Estimates, from a fitted model

For each compound: ML-estimated thermal conductivity [W/(m K)]; ML-estimated volume per atom [Å³ per atom]; ML-estimated bulk modulus [GPa]
SbSe | 1.03 27.4 39.8
NaClBi | 2.05 28.8 23.1
La3MnAs5 | 3.35 23.6 74
Tb2Er2Lu2Si6O21 | 3.71 12.77 159
Lu3Al2Fe5S15 | 1.62 19.57 66
CsAlSe2 | 1.04 33.7 15.8
RbSr2P2F15 | 1.00 14.44 30.1
BaScInW3S10 | 1.53 21.8 61
Cu9Sn3Rh2S15 | 2.33 19.01 75
CaBeSiO4 | 4.78 10.92 128
AgFeSeO (P4/nmm) | 2.73 18.42 54
Ca2.958Mn0.003Fe0.0891Co0.0099Al1.94Si3O12 | 7.1 10.40 168
Ca2.99Ag0.01Sb2 | 1.50 31.2 39.7
Cs5Nb2Cl9O4 | 0.55 28.7 14.2
RbY0.73Yb0.27F4 | 1.88 16.79 45.4
aluminum monosulfide (AlS) | 11.6 20.9 31.9
iron(III) sulfide (Fe2S3) | 5.1 15.86 62
TmAlO3 | 6.9 9.98 211
Ag0.99Na0.01F | 1.46 14.95 70
LiY0.36Lu0.64F4 | 4.04 11.73 85
Hg0.3Sn0.7S (Pnma) | 0.81 24.0 31.7
KCsSnCl6 | 0.81 29.8 10.5
Ga0.6Bi0.4F3 | 1.68 13.58 24.3
Cs2AgBiF6 | 0.57 20.3 43.8